In0.6875Al0.0625Ga0.25As/Al0.6875Ga0.3125As0.8125Sb0.1875 on GaSb(001) | ML-HSE06 + spin-orbit coupling | predicted band gap of In₀.₆₈₇₅Al₀.₀₆₂₅Ga₀.₂₅As: 0.31 eV
lithium calcium nitride (LiCaN) (space group P2₁/c), N vacancy defect, in the growth that favours it most | ML-r2SCAN with HSE06 band edges (remark: further charges may be stable) | defect formation energy ΔHD,q (q = -1, EF = EV): 4.5 eV
lithium thallium yttrium bromide (LiTl₂YBr₆) (space group P3̄m1) | ML-r2SCAN+rVV10 shifted to the HSE06 gap | ordinary refractive index at 589 nm: 2.0
S₂LaIn₉ (space group P4/mmm) | ML-r²SCAN | interband imaginary permittivity ε″ at 5 eV: 4.5
lutetium bismuth oxide (LuBi₃O₆) (space group Ia3̄), at 300 K | ML-r²SCAN | median heat-carrier speed: 1.7 km s⁻¹
Zn-Sn-Bi compound ZnSnBi₂ (space group I4̄2d), Al-for-Sn substitution | ML-HSE06 (remark: further charges may be stable) | (0/-1) CTL below the CBM: 0.1 eV
Na₂ZrTeO₆ (space group P3̄1c) | ML-r²SCAN | conduction-band polaron mass: 1.3 m0
Sr-Al compound Sr₅Al (space group P4/mmm) | ML-r²SCAN | solar absorptance αs (opaque): 36 %
zinc scandium fluoride (ZnScF₅) (space group P1̄) | ML-r2SCAN+U shifted to the HSE06 gap | long-wavelength Δn: 0.03
In2Ni3 (space group P-3m1) | ML-r²SCAN | total DOS at the Fermi energy: 0.60 per eV per atom
Ni2Pt5Zn (space group Pbam) | ML-r²SCAN | smallest intraband plasma frequency: 3.5 eV
BaV₂(Nd₂O₇)₂ (space group P1̄), at 300 K | ML-r2SCAN+U | lattice thermal conductivity along the c axis: 1.6 W/m-K